ML-r2SCAN predicts that In2SnS4 [#63] (at 300 K) has an isotopically pure lattice thermal conductivity of 1.13 W/(m K).